According to ML-r2SCAN meta-GGA, Ag₂Nb₄HfDy₂O₁₇ [P6₃/mmc, hexagonal] has an electron density of states mass of 6 m_e.